# Surrogate-model predictions for materials that may not exist

Task: estimate the ML-r2SCAN result for the amorphous HfO₂–CoTl interface, with 7 interfacial O atoms per nm² (remark: a learned potential made the glass).
Answer: unrelaxed work of adhesion 2.05 J m⁻²

Task: estimate the ML-r²SCAN+rVV10 result for Hf₄Ru₃Ir (P6̄2m).
Answer: Drude plasma energy ħΩ_p 4.02 eV